README: all listed values are machine-learned estimates of what the stated method would give and should not be cited as calculations or measurements. Some random noise has been added.

Estimated HSE06 puts the association energy (energy released on pairing, with all species neutral) for one P atom in place of a host Se atom and Sb occupying one Se site on neighbouring sites in bulk 2H-WSe2 at 0.7 eV.
Turning to an interstitial Pd atom paired with the Mo_La substitutional defect at nearest-neighbour distance in La2O3, the estimated HSE06 binding energy (neutral pair relative to its separate neutral parts, positive if bound) amounts to 1.5 eV.
For a system consisting of HfSiO4 containing one Au atom in an interstitial position and Au at an interstitial site as nearest neighbours, the estimated HSE06 binding energy (separated minus paired, all defects neutral) is 0.27 eV.
We consider an interstitial C atom and the Hf interstitial side by side in MgO (Fm-3m), for which the estimated HSE06 pair stabilization energy (energy saved by combining two neutral defects into a neutral complex) is 7.0 eV.
If estimated HSE06 is used for a single S atom replacing F and Cu occupying one Ca site in adjacent positions in the fluorite CaF2 lattice, the resulting pair binding energy (neutral charge states, negative if unbound) is 2.8 eV.
Applied to 3C-SiC with substitutional Ca on the Si site sitting right next to an interstitial vanadium atom, estimated HSE06 gives the pair binding energy (energy of the isolated neutral defects minus that of the neutral pair) as 3.3 eV.
For one Sc atom in an interstitial position with a single P atom replacing O as its nearest neighbour in rutile SnO2 (remark: all defects neutral), we find the estimated HSE06 pair binding energy to be 2.29 eV.
Modelling the nearest-neighbour pair of one N atom in place of a host S atom and As occupying one S site in monolayer WS2 with estimated HSE06, one finds that the binding energy (energy released when two neutral defects form a neutral pair) is 1.3 eV.
With estimated HSE06, the binding energy (cost of moving the two defects far apart, all species neutral) for the Ni_i defect and a single Cu interstitial in adjacent positions in the BeO lattice is 1.8 eV.
Note that the estimated HSE06 defect-pair binding energy (all species neutral, positive for attraction) for the Hf_i defect directly beside one S atom in an interstitial position in WSe2 (P63/mmc) is 1.5 eV.
Checked the estimated HSE06 pair binding energy (energy of the isolated neutral defects minus that of the neutral pair) for Zn at a site normally held by C directly beside a single H interstitial in diamond and got about 4.4 eV.
Based on estimated HSE06, the defect-pair binding energy (all species neutral, positive for attraction) for Na at a site normally held by Si and substitutional Ru on the Si site side by side in orthorhombic Si2N2O is estimated at 3.46 eV.
